Approximate values: calculated results with some random noise added.

Approximate r²SCAN+rVV10 with HSE06 band edges conduction band step from the substrate to the film for BaO(100) deposited on WSe2(0001): about 1.9 eV.
The table lists the approximate DFT (r2SCAN) metastable transition level ε(5+/4+) measured from the VBM for sulfur replacing oxygen adjacent to interstitial hydrogen in monoclinic HfO2 (remark: S_O–H_i(+5) may not be converged; a level of S_O–H_i may be missing) as 0.52 eV.
According to approximate r²SCAN+rVV10 with HSE06 band edges, the conduction band step from the bottom layer to the top layer for 1L-GaS/1L-PbBi2Te4 equals 1.84 eV.
Method: approximate DFT (r2SCAN); property: rigid work of separation; structure: the TlZr/a-HfO2 interface (remark: a learned potential made the glass); value: about 1.55 J m⁻².
Modelling nitrogen replacing sulfur adjacent to nitrogen replacing sulfur in 2H-WS2 with approximate hybrid DFT (HSE06), one finds that the binding energy Eb (positive = bound) for Fermi level at the valence band maximum is about 0.38 eV.
The lowest energy found at a separation of 5.68 Å relative to the nearest-neighbor pair (charge state +2) for substitutional antimony adjacent to substitutional antimony in Ge, according to approximate DFT (r2SCAN), is about -0.2 eV.
In the approximate hybrid DFT (HSE06) description of a carbon antisite on the silicon site adjacent to interstitial oxygen in 4H-SiC (remark: C_Si–O_i can rearrange into a lower defect), the binding energy Eb (positive = bound) for neutral defects is 1.39 eV.
The binding energy Eb (positive = bound) for (C_O-Ga_Zr)^{5+} formed from C_O^{6+} + Ga_Zr^{-} obtained with approximate PBE0 for carbon replacing oxygen adjacent to gallium replacing zirconium in monoclinic ZrO2 (remark: the host may rearrange around C_O–Ga_Zr(+5); C_O–Ga_Zr(+5) may not be converged; C_O(+6) may not be converged) is 2.59 eV.
Property: electron Schottky barrier; system: the Pb/InAlP2(001) interface (remark: this method failed a lab check: a barrier's change between two contacts on one III–V crystal; this method failed a lab check: a barrier's change between two nitrides or other such compounds on Si or Ge); approximate r²SCAN with HSE06 band edges value: about 1.5 eV.
In approximate HSE06 + spin-orbit coupling, the conduction band step from the first layer to the second layer associated with the Ge0.1875Si0.8125/Sn0.03125Si0.96875 heterojunction on Si0.5Ge0.5(001) is -0.34 eV.
The predicted activation energy for diffusion for V_Ni-mediated Ag_Ni diffusion in Ni, using approximate DFT (r2SCAN), is 2.6 eV.
The approximate hybrid DFT (HSE06) binding energy Eb (positive = bound) for Fermi level at the conduction band minimum for hafnium replacing silicon adjacent to a missing silicon atom in low quartz (SiO2) (remark: Hf_Si–v_Si(-4) can rearrange into a lower defect; Hf_Si–v_Si(-4) has rearranged away from the named sites; Hf_Si–v_Si(-4) may not be converged; Hf_Si–v_Si can rearrange into a lower defect; v_Si(-4) may not be converged) is 1.77 eV.
In the approximate r²SCAN+rVV10 with HSE06 band edges description of MgAl2S4 on WS2 (remark: this method failed a lab check: barrier for holes), the valence band step from the top layer to the bottom layer is -0.18 eV.
Question: For O solute in Pt at 700 K, what is the GB segregation free energy in approximate DFT (r2SCAN)? Answer: about -0.4 eV.
